Crystal	Space group	System	Functional	Surface formation energy [J m⁻²]
YRhSn	Pnma, no. 62	(201) surface plane	ML-DFT-r2SCAN	1.29
La2GaP	Cmcm	(010) surface	ML-DFT-r2SCAN	0.65
CaThAs2	R-3m, no. 166	(10-14) surface plane	ML-DFT-r2SCAN	0.65
Rb3SbO3	P213	(201) surface	ML-r2SCAN+rVV10	0.43
NaFeSe2	Fddd	(100) surface	ML-DFT-r2SCAN	0.20
Fe14ZnGa	Cmmm, no. 65	(111) surface plane	ML-DFT-r2SCAN	2.32
CuMn3Se4	P-43m, no. 215	(100) surface plane	ML-DFT-r2SCAN	0.50
La3IrIn	P21/m, no. 11	(101) surface plane	ML-DFT-r2SCAN	0.75
Cu2SnSb5Te3Se	Imm2, no. 44	(112) surface plane	ML-DFT-r2SCAN	0.29
ZnIn2SiSb4	I-4	(100) surface	ML-r2SCAN+rVV10	0.74
Sc2MnSn2	C2/m	(11-1) surface	ML-r2SCAN+rVV10	1.17
LaYHfS5	I-4m2, no. 119	(100) surface plane	ML-DFT-r2SCAN	0.59
KAg3Ga4Se6	P21	(10-1) surface	ML-r2SCAN+rVV10	0.48
Al2ZrN3	P63mc, no. 186	(21-30) surface plane	ML-DFT-r2SCAN	1.82
HfCr2As3	P63/mmc, no. 194	(11-20) surface plane	ML-r2SCAN+rVV10	1.48
CaY4Si2Ir2Pd12	P4/mmm	(001) surface	ML-DFT-r2SCAN	1.32